Rough figures, taken from calculations and perturbed at random.

For the Ga_Zr-F_i complex in monoclinic zirconium(IV) oxide (remark: the host may rearrange around F_i(0); F_i can rearrange into a lower defect), the pairing energy for neutral defects (energy released on pairing) expected from approximate HSE06 hybrid DFT is about 2.27 eV.
Note on a WSTe/PtSe2 heterobilayer: conduction band step from PtSe2 to WSTe with approximate r2SCAN+rVV10 with HSE06 band edges is 0.7 eV.
Q: What is the approximate r2SCAN meta-GGA partition energy E_part (in In0.5Al0.5As − in InP) for a substitutional Mg impurity (Al or In site) at the In0.5Al0.5As/InP(001) interface (1.43×10¹⁴ cm⁻²)? A: -0.06 eV.
For the tetragonal PbTiO3 (100)/cubic BaZrO3 (110) interface, we find the approximate r2SCAN+rVV10 separation work to be 1.1 J/m^2.
Approximate r2SCAN meta-GGA | Be migration by the interstitial mechanism in Al2O3 (C2/m, θ-phase, charge +2) | three-dimensional diffusion barrier (upper limit) | about 1.5 eV
Evaluating the pairing energy for neutral defects (energy released on pairing) for the S_N-Zr_Al complex in 2H-aluminium nitride with approximate HSE06 hybrid DFT gives 1.29 eV.
The predicted pairing energy for neutral defects (energy released on pairing) for the B_Ga-S_As complex in ZB gallium monoarsenide, using approximate HSE06 hybrid DFT, is -0.2 eV.
The approximate HSE06 hybrid DFT data give the migration barrier for 3D diffusion for P hopping between interstitial positions in wurtzite zinc monoxide (q=+5) (remark: r2SCAN's barrier changed by +0.45 eV from the smaller supercell to the larger, so it may not be converged in the cell's size; In r2SCAN another form that isn't compact lies up to 0.2 eV below the one that the barrier counts from) as about 2.97 eV.
Here the pairing energy for neutral defects (energy released on pairing) for the Ge_Si-H_i complex in α-quartz silicon(IV) oxide is given by approximate HSE06 hybrid DFT as about 0.5 eV.
